Estimated by a model fitted to DFT

rutile stannic oxide [P4₂/mnm], Ge_Sn–Ca_Sn pair | estimated hybrid DFT (HSE06) | complex binding energy for Ca_Sn²⁻ + Ge_Sn⁰ -> (Ca_Sn-Ge_Sn)²⁻ (isolated defects minus complex) 0.18 eV
hexagonal lanthanum(III) oxide [P3̄m1], La_O–C_O pair | surrogate hybrid DFT (HSE06) | complex binding energy for C_O⁰ + La_O¹⁺ -> (C_O-La_O)¹⁺ (isolated defects minus complex) 2.97 eV
zinc blende aluminium arsenide [F4̄3m], Oᵢ–Liᵢ pair | estimated hybrid DFT (HSE06) | complex binding energy for Liᵢ¹⁺ + Oᵢ⁰ -> (Liᵢ-Oᵢ)¹⁺ (isolated defects minus complex) 0.3 eV
wurtzite aluminium nitride [P6₃mc], Mg_Al–Ga_N pair | estimated hybrid DFT (HSE06) | complex binding energy for Ga_N⁴⁺ + Mg_Al¹⁻ -> (Ga_N-Mg_Al)³⁺ (isolated defects minus complex) 3.03 eV
wurtzite gallium(III) nitride, Cᵢ–Mg_Ga pair | estimated hybrid DFT (HSE06) | complex binding energy for Mg_Ga¹⁻ + Cᵢ²⁺ -> (Mg_Ga-Cᵢ)¹⁺ (isolated defects minus complex) 1.54 eV
baddeleyite-type hafnium dioxide, Hᵢ–Sn_Hf pair | ML-estimated hybrid DFT (HSE06) | complex binding energy for Sn_Hf⁰ + Hᵢ¹⁺ -> (Sn_Hf-Hᵢ)¹⁺ (isolated defects minus complex) 0.1 eV
tungstenite (tungsten disulphide) [P6₃/mmc], Se_S–C_S pair | ML-predicted hybrid DFT (HSE06) | complex binding energy for Fermi level at the conduction band minimum (isolated defects minus complex) 0.05 eV
beta-Ga2O3 [C2/m], B on Ga's site next to P on Ga's site | ML-estimated hybrid DFT (HSE06) | complex binding energy for B_Ga⁰ + P_Ga⁰ -> (B_Ga-P_Ga)⁰ (isolated defects minus complex) 0.46 eV